Machine-learning estimates, not calculations

According to ML-estimated r2SCAN+rVV10, the cubic CoAl (110)/hexagonal Ho (0001) interface has an interfacial work of separation of 3.35 J/m².
At the ML-estimated r2SCAN+rVV10 level, the PbFCl-type LaSF (001)/cubic ZnTe (100) interface shows an interfacial work of separation of 0.33 J/m².
According to ML-estimated r2SCAN+rVV10, the orthorhombic perovskite SrNbO3 (010)/face-centered cubic Au (100) interface has an interfacial work of separation of 1.87 J/m².
At the ML-estimated r2SCAN+rVV10 level, the tetragonal YSi2 (101)/tetragonal TiAl (110) interface shows an interfacial work of separation of 2.74 J/m².
According to ML-estimated r2SCAN+rVV10, P42/mnm MoO2(001) on Fm-3m TaC(100) has an interfacial work of separation of 1.79 J/m².
According to ML-estimated r2SCAN+rVV10, Im-3m Li(100) on Pm-3m TbZn(110) has an interfacial work of separation of 1.5 J/m².
At the ML-estimated r2SCAN+rVV10 level, the tetragonal FePt (100)/tetragonal RbAlF4 (001) interface (remark: this method failed a lab check: work of separation) shows an interfacial work of separation of 0.12 J/m².
At the ML-estimated r2SCAN+rVV10 level, the monoclinic Pd7Se2 (001)/trigonal Ni2In3 (10-10) interface shows an interfacial work of separation of 2.6 J/m².
According to ML-estimated r2SCAN+rVV10, the full-Heusler Co2FeAl (100)/monoclinic HfTe3 (001) interface has an interfacial work of separation of 2.14 J/m².
According to ML-estimated r2SCAN+rVV10, the cubic LaTe (100)/rhombohedral NaTmS2 (10-14) interface (remark: this method failed a lab check: work of separation) has an interfacial work of separation of 0.94 J/m².
At the ML-estimated r2SCAN+rVV10 level, the perovskite Ti3AlN (100)/cubic Co2MnGa (100) interface shows an interfacial work of separation of 5.38 J/m².
According to ML-estimated r2SCAN+rVV10, the tetragonal TaRu (101)/TaN (11-20) [P-6m2] interface has an interfacial work of separation of 4.14 J/m².
At the ML-estimated r2SCAN+rVV10 level, the tetragonal TiAlN2 (001) [rock salt (100)]/cubic NaCl (110) interface (remark: this method failed a lab check: work of separation) shows an interfacial work of separation of 0.57 J/m².
At the ML-estimated r2SCAN+rVV10 level, R-3 MgPdF6(0001) on P63/mmc BN(0001) shows an interfacial work of separation of 0.61 J/m².
At the ML-estimated r2SCAN+rVV10 level, the orthorhombic Cu2GeTe3 (010)/trigonal CaMg2Sb2 (10-11) interface (remark: this method failed a lab check: work of separation) shows an interfacial work of separation of 0.44 J/m².
At the ML-estimated r2SCAN+rVV10 level, P42/mnm MnF2(110) on P63mc CdBr2(0001) [4H polytype] shows an interfacial work of separation of 0.22 J/m².